Estimates, from a fitted model

For each compound: ML-estimated volume per atom [Å³]; ML-estimated linear thermal expansion coefficient [ppm/°C]
K2PdB2Cl2O4 | 17.5 22.5
DyNb2O7 | 12.5 7.7
CaH₅C₅AgOF₃ | 11.2 25.3
K4Al3Si3BrO12 | 17.2 13.7
VSbSe | 20 12.8
BaAsSe₃ | 29 17.8
Ni₀.₉₁Fe₀.₀₉S | 14.3 13.8
KCdP | 26 22.6
CoTeAs (Pca2₁, no. 29) | 18.0 9.9
KYSe₂ | 29 16.5
CaP₄ | 21 10.6
SnGe₂H₇Br₃N₂ | 17.3 25.3
K₃SrTiSn₃F₁₅ | 16.1 23.3
Na₆Fe₂Sb₄SO₁₆ | 13.6 17.8
Nb2MnC | 13.5 7.8
Se₃P₂O₁₁ | 13.2 19.0
AlCdClH4O4 | 11.5 14.4
Li2Zn2Cu3Si4O16 | 11.2 8.0
HfIrGa | 16.7 8.9
PH₈BrN₄ | 10.8 27.1
YbBa₂FeO₆ (R3̄, no. 148) | 14.0 10.4
Cd₃BPO₇ | 12.1 10.2
K₃Pd₃N₄O₇ | 16.8 29.3
H₈SeC₂N₂S₃ | 12.3 26.6